Calculated results with some random noise added

approximate HSE06 run on monoclinic ZrO2, La on Zr's site next to Si on Zr's site (remark: the host may rearrange around La_Zr–Si_Zr(+1)) finished: pair binding energy at total charge +1 = 0.5 eV
approximate HSE06 run on wurtzite GaN in P63mc, one S atom in place of a host N atom adjacent to the Al_Ga substitutional defect finished: stabilization energy of the pair in Al_Ga(0) + S_N(+1) → Al_Ga–S_N(+1) = -0.26 eV